Throughout this document, values are a machine-learned model's estimates of what the named functional would produce, not calculations or measurements. Some random noise has been added.

For the Sb–Zn complex (Sb_O–Zn_i) in wurtzite BeO, the pairing energy (neutral pair from neutral constituents, positive = bound) expected from surrogate HSE06 is 3.5 eV.
The value we adopt for the surrogate r²SCAN relaxed separation work of Ta(110)/MoSi-terminated Mo3Si(001) with C at 0.42 monolayer coverage between film and substrate (remark: not checked against measurements) is about 3.3 J m⁻².
Our surrogate r²SCAN estimate of the relaxed adhesion energy (work per area to split the interface, minimized over which surface keeps the impurity) for the Fe(110)/Al-terminated LiAlO2(101) interface with 0.14 ML of Zr (remark: not checked against measurements) is 1.89 J m⁻².
Estimated binding energy (positive if they attract) (between neutral defects) for Pt at a substitutional site neighboring Se at a substitutional site (Pt_C–Se_C) in cubic diamond (carbon) (surrogate HSE06): 2.5 eV.
Question: For a vacancy of Y next to Pt on Y's site in cubic Y2O3 (Ia-3), what is the E_b (positive means attraction) for neutral pair from neutral constituents in surrogate HSE06? Answer: 1.4 eV.
For BeAu on Si(111) with a single Sb atom replacing Si at the interface (remark: an idealized interface), the surrogate r²SCAN segregation energy (final minus initial energy as the dopant leaves the semiconductor interior for the best interface site) is -0.67 eV.
In surrogate r²SCAN, the interfacial dopant segregation energy associated with one Hf atom in an interstitial position at the buried interface of a-SiO2-covered Si(100) (remark: an idealized interface; a learned potential made the glass) is about -1.2 eV.
For the In(101)-on-baddeleyite-structured ZrO2(111) interface carrying C impurities at 3.4e14 cm⁻² (remark: not checked against measurements), we find the surrogate r²SCAN work of separation to be 0.5 J m⁻².
In surrogate HSE06, the total vacancy-dopant binding energy associated with a vacancy decorated with one Bi and one C on adjacent substitutional sites in Ge (remark: all defects neutral) is 1.9 eV.
The surrogate HSE06 functional places the E_bind (energy cost of separating the pair) for neutral defects for a Ta dopant on a Ge site neighboring a N dopant on a Ge site in zinc-blende Si0.5Ge0.5 (ordered mixed crystal) at 1.4 eV.
Going by surrogate HSE06, the complex binding energy (neutral pair from neutral constituents, positive = bound) for the complex formed by an Au atom occupying a Ge lattice site and a Co interstitial defect (Au_Ge–Co_i) in zinc blende Si0.5Ge0.5 (ordered alloy structure) should be 1.3 eV.
Surrogate r²SCAN | Mo-terminated Mo3Si(110) coated with TiN(001), with a sheet density of 2.0e14 H atoms per cm² at the boundary (remark: not checked against measurements) | work of separation (relaxed, with the impurity staying on whichever surface gives the lower energy) | 1.5 J m⁻²
Here the complex binding energy for neutral pair from neutral constituents (energy released on pairing) for the O-Al pair (O_Ge–Al_Ge) in Ge (germanium) is given by surrogate HSE06 as 1.52 eV.
For the complex formed when one Li atom in an interstitial position joins a monovacancy with three Si substituted in its first shell in Ge (germanium) (remark: all defects neutral), we find the surrogate HSE06 incremental interstitial binding energy to be about 1.46 eV.
If surrogate r²SCAN is used for the Pt(001)/LiTaO3(10-10) interface with an amount of N equivalent to 2/3 ML (remark: not checked against measurements), the resulting relaxed adhesion energy (work per area to split the interface, minimized over which surface keeps the impurity) is 0.0 J m⁻².
The value we adopt for the surrogate r²SCAN interfacial work of separation (both surfaces relaxed, impurity retained by the one that binds it more strongly) of an overlayer of Ag(001) on tetragonal zirconia-structured ZrO2(101) with Ti at 1/4 monolayer coverage at the buried interface (remark: not checked against measurements) is 1.15 J m⁻².
If surrogate HSE06 is used for a vacancy on the scandium sublattice neighboring an interstitial zinc atom in C-type Sc2O3, the resulting association energy (isolated defects minus complex) for neutral pair from neutral constituents is 8.67 eV.
